Approximate values from a learned model for materials that may not exist (not first-principles results)

Calculations on PdSb2Se6 [Pmna] with ML-r2SCAN meta-GGA yield a Poisson ratio of 0.282.